# Surrogate-model predictions for materials that may not exist (not simulated directly)

Calculations on substitutional Zr on the Y site (Zr(Y)) in Se3Y2 in Fddd (under the most favorable growth conditions for the defect) with ML-r2SCAN+rVV10 with HSE06 band edges (remark: further charges may be stable) yield a formation energy with the Fermi level at midgap of -0.38 eV.

With ML-r2SCAN meta-GGA, we obtain for Li14Y9In8Ge9 in P2/m a formation energy from the elements of -0.63 eV per atom.

Calculations on GdIr2B2C in I4/mmm with ML-DFT (PBEsol) yield an electron-phonon resistivity at 300 K of 22.6 uOhm cm.

With ML-r2SCAN with hybrid band edges, we obtain for an a-Mg0.7In0.3O1.15/gallium nitride stack (remark: a learned potential made the glass; this method failed a lab check) a conduction-band offset ΔEc (Mg0.7In0.3O1.15 minus GaN) of -0.58 eV.

Calculations on In0.5Ga0.5As/GaAs on Ge(110) with ML-HSE06 with spin–orbit coupling (remark: this method failed a lab check) yield an Ev(In0.5Ga0.5As) - Ev(GaAs) of 0.24 eV.

Calculations on the lanthanum oxyorthosilicate (100)–zinc(0001) interface with ML-r2SCAN+rVV10 with HSE06 band edges yield a barrier height ΦBn of 2.53 eV.

With ML-r2SCAN meta-GGA, we obtain for Pt3Lu on amorphous Al2O3 with 4.5 O/nm² between them (remark: a learned potential made the glass; this method failed a lab check) an eWF of 5.35 eV.

With ML-r2SCAN meta-GGA, we obtain for a (010)-oriented surface of In2MgPd2 in Immm a work function of 4.24 eV.

With ML-HSE06 with spin–orbit coupling, we obtain for a germanium/Ga0.8125In0.1875As heterostructure on a (001) Si0.75Ge0.25 substrate (remark: this method failed a lab check) an Ev(Ge) - Ev(In0.1875Ga0.8125As) of 0.49 eV.

With ML-r2SCAN meta-GGA, we obtain for Fe7Ge3 in C2/m an average linear thermal expansion coefficient at room temperature of 15.0 10⁻⁶/K.

With ML-r2SCAN+rVV10, we obtain for HfLa2MoSe7 in C222_1 a predicted Eg of 0.07 eV.

Calculations on amorphous Al46Y39Si15 oxide with ML-r2SCAN meta-GGA (remark: a learned potential made the glass) yield a predicted band gap Eg including band-tail states of 4.38 eV.

Calculations on a Ga0.375In0.625As/In0.875Ga0.125As0.3125P0.6875 heterostructure on a (001) GaAs substrate with ML-HSE06 with spin–orbit coupling (remark: this method failed a lab check) yield an Ec(In0.875Ga0.125As0.3125P0.6875) - Ec(In0.625Ga0.375As) of 0.21 eV.

With ML-r2SCAN+rVV10, we obtain for the strontium fluoride (110)–antimony(0001) interface (remark: this method failed a lab check) a separation work of 0.23 J/m^2.

Calculations on CsSn2Sb4F19 in P1 with ML-r2SCAN+rVV10 yield a predicted Eg of 4.63 eV.

Calculations on the Ti-ended pentatitanium trisilicide (10−11)–bismuth(0001) interface with ML-r2SCAN+rVV10 (remark: this method failed a lab check) yield a separation work of 1.79 J/m^2.

With ML-r2SCAN+rVV10 with HSE06 band edges, we obtain for Cmc21 Si2N2O(010) on R-3m CdCN2(11-20) an Ev(Si2N2O) - Ev(CdCN2) of -0.37 eV.

Calculations on a (111)-oriented surface of O7Sb2Si2 in P2/m (from the bulk band edges) with ML-r2SCAN meta-GGA yield an ionization potential of 6.56 eV.

Calculations on a Ba antisite on the Sb site (Ba(Sb)) in AsBa3Sb in P2_1/c with ML-r2SCAN with HSE06 band edges (remark: further charges may be stable) yield a (+1/0) donor level above the valence band of 0.91 eV.

With ML-r2SCAN with HSE06 band edges, we obtain for TiNi2Ga on N-terminated diamond(001) (remark: this method failed a lab check) a barrier height ΦBn of 3.51 eV.

With ML-r2SCAN+rVV10, we obtain for ScAl2Sn3Pt6 in P3m1 a bulk modulus of 155 GPa.

Calculations on a neutral Mg monovacancy (V(Mg)) in Cr5MgS8 in I-4m2 (Mg-rich chemical potentials) with ML-r2SCAN meta-GGA yield a defect formation energy of 3.74 eV.

With ML-r2SCAN meta-GGA, we obtain for Fe5KO12Si2 in P-1 an effective mass of electrons of 20.8 mₑ.

With ML-r2SCAN+rVV10, we obtain for Pm-3m MgAg(110) on top of Fm-3m lead telluride (111), fit 3 (remark: this method failed a lab check) an ideal work of separation (W_sep) of 0.73 J/m^2.